{"compound": "BaCu2GeS4", "space_group": "P3121", "system": "As_Ge center", "method": "ML-r²SCAN with HSE06 band edges", "remark": "further charges may be stable", "acceptor level (−/0) below Ec [eV]": 0.86}
{"compound": "Rb2PdF6", "space_group": "Fm-3m", "system": "H_i center", "method": "ML-DD-RSH-CAM", "remark": "further charges may be stable", "acceptor level (−/0) below Ec [eV]": 1.36}
{"compound": "MgBeSiO4", "space_group": "Cmcm", "system": "P_Si center", "method": "ML-HSE06", "remark": "further charges may be stable", "acceptor level (−/0) below Ec [eV]": 1.48}
{"compound": "Zn3TeS2", "space_group": "Cc", "system": "As_Te center", "method": "ML-r²SCAN with HSE06 band edges", "remark": "further charges may be stable", "acceptor level (−/0) below Ec [eV]": 2.18}
{"compound": "CaCuAs", "space_group": "P63/mmc", "system": "Cu_Ca center", "method": "ML-HSE06", "remark": "further charges may be stable", "acceptor level (−/0) below Ec [eV]": 0.47}
{"compound": "ordered Zn0.5Cd0.5Cu2SnTe2Se2", "space_group": "P-1", "system": "Sb_Sn center", "method": "ML-r²SCAN+rVV10 with HSE06 band edges", "remark": "further charges may be stable", "acceptor level (−/0) below Ec [eV]": 0.11}
{"compound": "BiIrS", "space_group": "P213", "system": "As on S's site", "method": "ML-r²SCAN with HSE06 band edges", "remark": "further charges may be stable", "acceptor level (−/0) below Ec [eV]": 1.40}
{"compound": "IrPTe", "space_group": "Pbca", "system": "C_P center", "method": "ML-r²SCAN with HSE06 band edges", "remark": "further charges may be stable", "acceptor level (−/0) below Ec [eV]": 1.30}
{"compound": "LiSO3Cl", "space_group": "C2/m", "system": "S_i center", "method": "ML-r²SCAN with HSE06 band edges", "remark": "further charges may be stable", "acceptor level (−/0) below Ec [eV]": 2.46}
{"compound": "SiSeO4", "space_group": "I41/a", "system": "Cl on O's site", "method": "ML-HSE06", "remark": "further charges may be stable", "acceptor level (−/0) below Ec [eV]": 2.01}
{"compound": "AgGePS", "space_group": "R3m", "system": "N_S center", "method": "ML-r²SCAN with HSE06 band edges", "remark": "further charges may be stable", "acceptor level (−/0) below Ec [eV]": 0.51}
{"compound": "monoclinic B2O3", "space_group": "C2/m", "system": "Zn replacing B", "method": "ML-HSE06", "remark": "further charges may be stable", "acceptor level (−/0) below Ec [eV]": 6.39}